Surrogate-model predictions for real and hypothetical materials (not simulated directly):

Within ML-r2SCAN+rVV10, a film of RbSmO2 (10-14) [R-3m] on CuInSe2 (110) [I-42d] (remark: this method failed a lab check) is found to have a work of separation of 0.61 J/m^2.
Within ML-r2SCAN on a learned potential's paths, Bi vacancy hopping in Eu2CBi (Cc, monoclinic) (path: the easiest) is found to have a migration barrier of 0.84 eV.
Pt3NiNb6Ca7O29 (Cc, monoclinic) was studied in ML-r2SCAN+U and HSE06, where its total (electronic + ionic) dielectric constant equals 25.2.
Within ML-r2SCAN+rVV10, a neutral Cd vacancy defect in ordered Hg0.5Cd0.5S (Pnma, orthorhombic) (Cd-rich growth conditions) is found to have an energy of formation of 3.23 eV.